compound; functional; interface energy [J/m²]
ScZn on BP(001); ML-r2SCAN meta-GGA; 0.19
Ta2AlC/AlP (110) Schottky junction; ML-r2SCAN meta-GGA; 0.84
Er5Si3/InAlP2 (110) Schottky junction; ML-r2SCAN meta-GGA; -0.81
HfGe/O-terminated diamond (111) Schottky junction; ML-r2SCAN meta-GGA; -5.77
Zr2Si/GaN (10-10) Schottky junction; ML-r2SCAN meta-GGA; 0.06
YRh5/InAlP2 (001) Schottky junction; ML-r2SCAN meta-GGA; -1.36
NiSb/O-terminated diamond (001) Schottky junction; ML-r2SCAN meta-GGA; -0.99
TaIr on ZnTe(110); ML-r2SCAN meta-GGA; 1.39